Rough figures, taken from calculations and perturbed at random

compound; symmetry; system; functional; remark; result
4H-SiC; P63mc; Al_Si-H_i complex; approximate HSE06; -; neutral-state association energy 3.36 eV
HfZrO4; Pc; C on the O sublattice with Y at a site normally held by Hf as its nearest neighbour, an ordered alloy; approximate HSE06; -; neutral-state association energy 3.38 eV
alpha-quartz SiO2; P3221; 1NN complex of an interstitial H atom with Hf substituting for Si; approximate HSE06; -; energy gain upon Hf_Si(0) + H_i(+1) → Hf_Si–H_i(+1) 0.22 eV
diamond cubic Si; Fd-3m; Au_Si-C_i complex; approximate HSE06; "Au_Si–C_i(+1) can rearrange into a lower defect; Au_Si–C_i can rearrange into a lower defect"; association energy for Au_Si(0) + C_i(+1) → Au_Si–C_i(+1) 1.26 eV